* Al2InC12 (C2/m, #12): ML-r2SCAN+rVV10 formation energy per atom 0.10 eV atom⁻¹
* Li2Ni(AsO4)F (Pnma, #62): ML-r2SCAN+U formation energy per atom -2.01 eV atom⁻¹
* amorphous Al2O3/BaPb interface: ML-r²SCAN (remark: a learned potential made the glass) rigid work of separation 1.55 J m-2
* CuPd (110) in contact with MgF2 (101): ML-r2SCAN+rVV10 with HSE06 band edges electron Schottky barrier 3.60 eV